According to ML-r²SCAN, Mn5S8 (P312) has a lowest energy among non-FM spin configurations, referenced to FM of -19 meV per magnetic atom.
According to ML-r²SCAN, LaRhAl<sub>6</sub> (P4/mmm, #123) has a VLT (10 nm film) of 22.2 %.
According to ML-HSE06, an As-on-F antisite defect (As<sub>F</sub>) in SrNiAsF (P4/nmm, #129) (remark: further charges may be stable) has an E<sub>CBM</sub> - E(+/0) of 0.91 eV.
At the ML-r²SCAN level, Cu2CdSiS4 (I-42m) shows a largest thin-film piezoelectric coefficient e<sub>31</sub>,f of 0.337 C m⁻².
According to ML-r²SCAN, Lu<sub>3</sub>Ag<sub>4</sub>Ge<sub>4</sub> (Immm, #71) has an elastic stiffness C13 of 57 GPa.
At the ML-r²SCAN level, CsBa<sub>2</sub>Al<sub>8</sub>B<sub>2</sub>Ru (Amm2, #38) shows a fraction of incident sunlight absorbed by an opaque specimen of 50.3 %.
At the ML-r²SCAN level, Ho2AuZn16 (R3m) shows a (ρλ)_max (worst transport axis) of 21.1 ×10⁻¹⁶ Ω m².
At the ML-r²SCAN+rVV10 level, KNiUTe<sub>3</sub> (Cmcm, #63) shows a reflectance (λ = 550 nm) of 30.7 %.
At the ML-r²SCAN+rVV10 level, Pnma CaSnO3(001) on Fm-3m Mg2Sn(110) shows a dipole potential step across the interface of -0.28 eV.
At the ML-r²SCAN level, V<sub>2</sub>AlBO<sub>4</sub> (P2<sub>1</sub>/c, #14) shows a cell volume per atom of 9.52 Å³/atom.
According to ML-r²SCAN shifted to the HSE06 gap, K<sub>2</sub>Sc<sub>2</sub>Sb<sub>2</sub>O<sub>7</sub> (P-3m1, #164) has a real part of the refractive index for E ∥ c at 589 nm of 1.83.
According to ML-r²SCAN, SrCrPoO6 (P-31c) has a m<sub>h</sub>* along c of 17.4 m_0.